formula & space group & functional & mean imaginary part of the interband dielectric function from 800 to 2500 nm \\
\hline
tetragonal Sr2Au6AlSi & I4/mcm, #140 & ML-r2SCAN meta-GGA & 34.2 \\
Y8Sn3Te4S & R-3m & ML-r2SCAN+rVV10 & 8.0 \\
monoclinic TaCoRhGa & C2, #5 & ML-r2SCAN meta-GGA & 21.5 \\
tetragonal Co2RhPd2 & I4/mmm, #139 & ML-r2SCAN meta-GGA & 52.9 \\
Ga5Pd & R3m & ML-r2SCAN meta-GGA & 70.5 \\
monoclinic BaUAgSb3 & Cm, #8 & ML-r2SCAN+rVV10 & 18.1 \\
Sc3RuNi2 & P4/mmm & ML-r2SCAN meta-GGA & 31.9 \\
monoclinic Au3IrS8 & C2/m, #12 & ML-r2SCAN+rVV10 & 12.1 \\
tetragonal HfTaNb2C3N & P4/mmm, #123 & ML-r2SCAN meta-GGA & 25.2 \\
cubic W2MoTc & Fm-3m, #225 & ML-r2SCAN meta-GGA & 34.0 \\
cubic Rh2SAl & Fm-3m, #225 & ML-r2SCAN meta-GGA & 20.7 \\
tetragonal Ca2AgZn4Sn3 & P-4m2, #115 & ML-r2SCAN meta-GGA & 19.2 \\
cubic YSi3Al & Pm-3m, #221 & ML-r2SCAN meta-GGA & 60.9 \\
rhombohedral MgNi4Ga3 & R-3m, #166 & ML-r2SCAN meta-GGA & 10.4 \\
tetragonal PtIr8 & I4/mmm, #139 & ML-r2SCAN meta-GGA & 73.9 \\
LaCu2Zn & R-3m & ML-r2SCAN meta-GGA & 33.5 \\
monoclinic Se4Ni2In5 & P2/m, #10 & ML-r2SCAN meta-GGA & 19.6 \\
Cu3Ni2Ga9 & P-1 & ML-r2SCAN meta-GGA & 52.6 \\
La2FeMg3As4 & P-4m2 & ML-r2SCAN meta-GGA & 10.9 \\
rhombohedral BaSrGeAg & R3m, #160 & ML-r2SCAN meta-GGA & 12.9 \\
orthorhombic Y4Sn3Sb3Pt6 & Pmmm, #47 & ML-r2SCAN meta-GGA & 23.6 \\
cubic Pr7Hf14MnPt & F-43m, #216 & ML-r2SCAN meta-GGA & 51.7 \\
orthorhombic Cu2GeTe3 & Imm2, #44 & ML-r2SCAN+rVV10 & 11.4 \\
tetragonal VNb2 & I4/mmm, #139 & ML-r2SCAN meta-GGA & 43.6 \\
BaSrPt10 & Pmmm & ML-r2SCAN meta-GGA & 42.7 \\
tetragonal PdAu2Zn & I4/mmm, #139 & ML-r2SCAN meta-GGA & 17.9 \\
Y2IrAg & Fm-3m & ML-r2SCAN meta-GGA & 25.8 \\
rhombohedral In2Nb3Te6 & R32, #155 & ML-r2SCAN+rVV10 & 7.1 \\
orthorhombic Zn4Ga2Sb3Rh5Au10 & Pbam, #55 & ML-r2SCAN meta-GGA & 39.7 \\
rhombohedral Ca2Cu15Ag2 & R-3m, #166 & ML-r2SCAN meta-GGA & 42.6 \\
RuNb5Mn4 & C2/m & ML-r2SCAN meta-GGA & 44.3 \\
tetragonal CaCo2Zn9 & I41/amd, #141 & ML-r2SCAN meta-GGA & 50.0 \\